Cs₃Al₃OSe₄S in P2₁/c | ML-HSE06 | estimated band gap 3.88 eV
Y2ThGeON4 in I4/mcm | ML-HSEsol | estimated band gap 3.33 eV
As₁₀H₁₄N₂O₅ in P1 | ML-HSE06 | estimated band gap 3.47 eV
Bi₂Ir₂O₇ in P2₁ | ML-HSE06 | estimated band gap 0.10 eV
ZnBiPSe in R3m | ML-GW (G0W0 from r²SCAN) | estimated band gap 1.19 eV
Sr₂CdTiSe₅ in Cmc2₁ | ML-HSE06 | estimated band gap 1.09 eV
C8H9BrN2O4 in P-3m1 | an ML model of an optimally tuned hybrid with spin-orbit coupling | estimated band gap 5.31 eV
CaY₂Sc₆Bi₃O₁₂ in P1̄ | ML-HSE06 | estimated band gap 0.00 eV
LiLaCu₂Se₃ in P3̄1m | ML-DD-RSH-CAM with spin-orbit coupling | estimated band gap 2.34 eV
Sr₃CuTe₂O₉ in P3̄m1 | ML-HSE06 | estimated band gap 0.00 eV
Rb₁₄Cu₁₂O₁₃ in Pm3̄m | ML-HSE06 | estimated band gap 2.86 eV
Fr₂PH in Pnma | ML-HSE06 | estimated band gap 1.38 eV